All results below come from a machine-learned surrogate that estimates what the named method would give; none is a calculation or measurement. Some random noise has been added.

Note on the Sb_Sr-As_O associate in antiferrodistortive SrTiO3: binding energy Eb (neutral pair from neutral constituents, isolated defects minus complex) with surrogate HSE06 is 2.8 eV.
Q: What is the surrogate HSE06 binding energy (positive if they attract) (between neutral defects) for a nearest-neighbor Pd_Al–Mg_La pair in rhombohedral AlLaO₃? A: 0.9 eV.
For a defect pair of Sb on the N site and a B interstitial in GaN (gallium(III) nitride), the surrogate HSE06 E_bind (neutral pair from neutral constituents, isolated defects minus complex) is about 0.7 eV.
Note that the surrogate HSE06 association energy for neutral defects (energy released on pairing) for the complex formed by a magnesium substitutional on zinc and a bismuth substitutional on tellurium (MgZn–BiTe) in Te1 Zn1 is about 0.2 eV.
Surrogate HSE06 association energy for neutral pair from neutral constituents (energy cost of separating the pair) for the Pt_i–V_O complex in monoclinic zirconium(IV) oxide: about 2.8 eV.
The surrogate HSE06 result for the E_bind (neutral defects, positive if bound) of a chromium-on-nitrogen substitution neighboring interstitial niobium in sinoite (N₂OSi₂) is 3.5 eV.
For a tin–molybdenum defect pair (Sn_Hf–Mo_i) in m-hafnium dioxide, we find the surrogate HSE06 binding energy (energy cost of separating the pair) for neutral defects to be 1.21 eV.
